Estimated by a model fitted to DFT

When C on P's site next to Mn on In's site in zinc-blende InP in F-43m is calculated with ML-estimated hybrid DFT (HSE06), the E_bind (> 0 is attractive) for C_P^{1-} + Mn_In^{0} -> (C_P-Mn_In)^{1-} is 0.06 eV.
We ran surrogate hybrid DFT (HSE06) on a pair made of phosphorus at the germanium position and scandium at the germanium position in α-quartz germanium dioxide and found that its E_bind (> 0 is attractive) for neutral defects is 5.1 eV.
When a pair made of a missing silicon atom and the fluorine interstitial in low quartz (silica) is calculated with surrogate hybrid DFT (HSE06), the E_bind (> 0 is attractive) for Fermi energy at mid-gap is 1.7 eV.
When a pair made of a missing silicon atom and the copper interstitial in 3C-silicon carbide is calculated with estimated hybrid DFT (HSE06), the E_bind (> 0 is attractive) for Fermi energy at mid-gap is 2.74 eV.
We ran ML-predicted hybrid DFT (HSE06) on a pair made of calcium at the gallium position and silicon at the zinc position in IGZO (InGaZnO4) in P2/m (alloy in an ordered configuration) and found that its E_bind (> 0 is attractive) for Ca_Ga^{0} + Si_Zn^{2+} -> (Ca_Ga-Si_Zn)^{2+} is 0.37 eV.
We ran surrogate hybrid DFT (HSE06) on Sr on Ga's site next to interstitial Li in beta-Ga2O3 in C2/m and found that its E_bind (> 0 is attractive) for Sr_Ga^{1-} + Li_i^{1+} -> (Sr_Ga-Li_i)^{0} is 0.6 eV.
When a pair made of germanium at the cerium position and a missing cerium atom in fluorite ceria is calculated with estimated hybrid DFT (HSE06), the E_bind (> 0 is attractive) for Ge_Ce^{0} + v_Ce^{0} -> (Ge_Ce-v_Ce)^{0} is 0.68 eV.
When a pair made of phosphorus at the indium position and the chlorine interstitial in CuAu-I ordered InGaAs2 (alloy in an ordered configuration) is calculated with surrogate hybrid DFT (HSE06), the E_bind (> 0 is attractive) for P_In^{2+} + Cl_i^{1-} -> (P_In-Cl_i)^{1+} is 1.2 eV.
We ran ML-predicted hybrid DFT (HSE06) on a pair made of arsenic at the nitrogen position and lithium at the aluminum position in 2H-aluminum nitride and found that its E_bind (> 0 is attractive) for neutral defects is 2.94 eV.
We ran surrogate hybrid DFT (HSE06) on Ga on Hf's site next to interstitial K in HfSiO4 in I41/amd and found that its E_bind (> 0 is attractive) for Fermi energy at the conduction band edge is 0.01 eV.
We ran ML-estimated hybrid DFT (HSE06) on a pair made of niobium at the aluminum position and tungsten at the lanthanum position in rhombohedral lanthanum aluminate and found that its E_bind (> 0 is attractive) for Nb_Al^{0} + W_La^{1-} -> (Nb_Al-W_La)^{1-} is 1.18 eV.
When O on N's site next to interstitial F in BN in F-43m is calculated with surrogate hybrid DFT (HSE06), the E_bind (> 0 is attractive) for neutral defects is 6.11 eV.
We ran estimated hybrid DFT (HSE06) on a pair made of arsenic at the nitrogen position and the potassium interstitial in beta-silicon nitride and found that its E_bind (> 0 is attractive) for As_N^{1+} + K_i^{1+} -> (As_N-K_i)^{2+} is -0.31 eV.
We ran surrogate hybrid DFT (HSE06) on a pair made of arsenic at the silicon position and oxygen at the silicon position in zinc-blende SiGe (alloy in an ordered configuration) and found that its E_bind (> 0 is attractive) for As_Si^{1+} + O_Si^{2-} -> (As_Si-O_Si)^{1-} is 0.91 eV.
We ran surrogate hybrid DFT (HSE06) on a pair made of titanium at the yttrium position and the copper interstitial in cubic yttrium oxide and found that its E_bind (> 0 is attractive) for Ti_Y^{1-} + Cu_i^{1-} -> (Ti_Y-Cu_i)^{2-} is 0.42 eV.
We ran ML-hybrid DFT (HSE06) on a pair made of sulfur at the nitrogen position and a missing oxygen atom in sinoite (disilicon dinitride oxide) and found that its E_bind (> 0 is attractive) for S_N^{1+} + v_O^{0} -> (S_N-v_O)^{1+} is 0.34 eV.
When a pair made of germanium at the indium position and lutetium at the indium position in bixbyite indium oxide in Ia-3 is calculated with ML-estimated hybrid DFT (HSE06), the E_bind (> 0 is attractive) for neutral defects is 0.05 eV.
We ran surrogate hybrid DFT (HSE06) on a pair made of substitutional nickel and substitutional selenium in silicon-I and found that its E_bind (> 0 is attractive) for Fermi energy at mid-gap is 1.36 eV.
When a pair made of lithium at the magnesium position and the copper interstitial in magnesium oxide (MgO) in Fm-3m is calculated with surrogate hybrid DFT (HSE06), the E_bind (> 0 is attractive) for Li_Mg^{1-} + Cu_i^{1+} -> (Li_Mg-Cu_i)^{0} is 0.95 eV.
We ran ML-hybrid DFT (HSE06) on a pair made of aluminum at the zirconium position and cadmium at the zirconium position in HZO (HfZrO4) in Pc (alloy in an ordered configuration) and found that its E_bind (> 0 is attractive) for Al_Zr^{1-} + Cd_Zr^{2-} -> (Al_Zr-Cd_Zr)^{3-} is -0.02 eV.
When a pair made of substitutional hafnium and the hydrogen interstitial in carbon (C) in Fd-3m is calculated with surrogate hybrid DFT (HSE06), the E_bind (> 0 is attractive) for neutral defects is 0.2 eV.
When a pair made of lanthanum at the tin position and strontium at the tin position in cassiterite (tin dioxide) is calculated with surrogate hybrid DFT (HSE06), the E_bind (> 0 is attractive) for neutral defects is 1.23 eV.
When a pair made of chlorine at the arsenic position and the nitrogen interstitial in cubic boron arsenide in F-43m is calculated with ML-hybrid DFT (HSE06), the E_bind (> 0 is attractive) for Fermi energy at the conduction band edge is 1.41 eV.
When K on Al's site next to La on Al's site in alpha-Al2O3 in R-3c is calculated with ML-predicted hybrid DFT (HSE06), the E_bind (> 0 is attractive) for neutral defects is 0.97 eV.